Provenance: each value below was estimated by a machine-learned model emulating the named method, and none was calculated or measured. Some random noise has been added.

The binding energy (energy released when two neutral defects form a neutral pair) for a complex of substitutional W on the Ge site and the C interstitial at nearest-neighbour separation in SiGe (F-43m), according to ML-predicted HSE06, is 2.4 eV.
Within ML-predicted HSE06, the binding energy (neutral pair relative to its separate neutral parts, positive if bound) for SiGe containing substitutional Sr on the Si site and a single Sr atom replacing Si as nearest neighbours comes to 1.1 eV.
For the Cr_i defect next to Se on the Ge sublattice in SiGe (remark: all defects neutral), the ML-predicted HSE06 defect-defect binding energy is about 0.7 eV.
The short answer is that the ML-predicted HSE06 overall binding energy for a vacancy whose nearest neighbours include two Sn and two Sb in Si (Fd-3m) (remark: all defects neutral) is about 5.1 eV.
For an extra Mo atom between lattice sites attached to a cluster of two In substituted next to a vacancy in silicon, the ML-predicted HSE06 neutral-interstitial binding energy is 1.9 eV.
The ML-predicted HSE06 value of the pair binding strength (energy by which the neutral pair lies below its separate neutral constituents) for a defect pair in Ge (Fd-3m) with Zr occupying one Ge site next to a substitutional As atom is about 1.13 eV.
Density functional theory with ML-predicted HSE06 puts the complex binding energy (sum of the two neutral formation energies minus that of the neutral pair) for a complex of Ta at an interstitial site and substitutional Be at nearest-neighbour separation in silicon at 2.5 eV.
Note that the ML-predicted HSE06 interstitial-to-cluster binding energy for Si containing Al at an interstitial site attached to a vacancy decorated with two In on adjacent substitutional sites (remark: all defects neutral) is about 3.1 eV.
The ML-predicted HSE06 value of the trap binding energy (last interstitial only, all species neutral, positive if trapped) for the complex formed when the Hf interstitial joins a vacant site bordered by three Zn in substitutional positions in Si is 2.7 eV.
Within the ML-predicted HSE06 approximation, the interstitial-to-cluster binding energy for the vacancy-dopant cluster NV in Ge (Fd-3m) after capturing an extra Na atom between lattice sites (remark: all defects neutral) takes the value about 2.7 eV.
If ML-predicted HSE06 is used for a single Co interstitial directly beside Au on the Si sublattice in silicon, the resulting pair dissociation energy (energy needed to split the neutral pair into isolated neutral defects) is 1.5 eV.
Q: What is the ML-predicted HSE06 binding energy (cost of moving the two defects far apart, all species neutral) for Si containing an interstitial C atom and an extra Cl atom between lattice sites as nearest neighbours? A: 0.9 eV.
According to ML-predicted HSE06, the pair binding energy (energy of the isolated neutral defects minus that of the neutral pair) for the 1NN complex of the Ni_i defect with a substitutional Co atom in germanium equals 1.53 eV.
In this work, the association energy (energy released on pairing, with all species neutral) for an extra Sc atom between lattice sites paired with substitutional S on the Si site at nearest-neighbour distance in Si at the ML-predicted HSE06 level is 1.10 eV.
ML-predicted HSE06 pair binding energy for substitutional Ni on the Si site with the vanadium-on-Ge substitution as its nearest neighbour in SiGe, ordered as zinc blende (the real alloy is random) (remark: all defects neutral): 2.0 eV.
With exchange and correlation described by ML-predicted HSE06, the neutral-interstitial binding energy for a monovacancy with four Te substituted in its first shell in Ge with an interstitial Na atom attached is 0.6 eV.
